Output of a DFT surrogate for known or invented materials:

Task: estimate the ML-r2SCAN with HSE06 band edges result for N_O in Pb3Ru2TiO10 (space group C2/c) (at the chemical potential limit most favorable to the defect) (remark: further charges may be stable).
Answer: formation energy with the Fermi level at midgap 3.0 eV

Q: What does ML-r2SCAN with HSE06 band edges give for Ni on Ge's site in CaGe2S4 (space group Pnma) (in the growth that favours it most) (remark: further charges may be stable)?
A: The formation energy with the Fermi level at midgap is 1.1 eV.

Q: What does ML-r2SCAN with HSE06 band edges give for Al_Cu in SnCdCu2S4 (space group I-42m) (at the chemical potential limit most favorable to the defect) (remark: further charges may be stable)?
A: The formation energy with the Fermi level at midgap is 1.1 eV.

Q: What does an ML model of the study of a defect (r2SCAN, against HSE06's band edges) give for Au_i in IrSi3As3 (space group Cm) (remark: further charges may be stable)?
A: The defect formation energy E_f (E_F at midgap, most favorable chemical potentials) is 2.5 eV.